Learned estimates of DFT results for materials that may not exist (not first-principles results):

We ran ML-r²SCAN+rVV10 and r²SCAN on RbSnAs (space group P2_1/c, monoclinic) and found that its highest infrared-active longitudinal optical mode frequency is 223 cm^-1.